Estimates for ideal, clean interfaces

P63/mmc copper scandium oxide (11-20)/P21/m hafnium triselenide (001) interface by surrogate r2SCAN+rVV10 → work of separation W_sep 0.48 J/m^2
I41md tantalum arsenide (001)/R-3m barium hexafluorotitanate (10-10) interface by surrogate r2SCAN+rVV10 (remark: this method failed a lab check: work of separation) → work of separation W_sep 0.77 J/m^2
Fd-3m LaRu2(110)/Cmc21 Cs2Se3(010) interface by surrogate r2SCAN+rVV10 (remark: this method failed a lab check: work of separation) → work of separation W_sep 1.62 J/m^2
Fm-3m ScSb(100) on P63/mmc Cd(0001) by surrogate r2SCAN+rVV10 → work of separation W_sep 0.81 J/m^2